Rough figures, taken from calculations and perturbed at random

According to approximate HSE06, the 1NN complex of As substituting for Si with a single P atom replacing Si in diamond cubic Si (Fd-3m) has an association energy for As_Si(+1) + P_Si(+1) → As_Si–P_Si(+2) of -0.86 eV.
According to approximate HSE06, a nearest-neighbor pair of substitutional S on the N sublattice and C replacing a Ga atom in wurtzite GaN has a binding energy (positive if they attract) (Fermi level at the valence band's top) of 0.64 eV.
At the approximate HSE06 level, La on Hf's site next to a vacancy of O in monoclinic HfO2 (P21/c) shows a charge-neutral pair binding energy of 4.53 eV.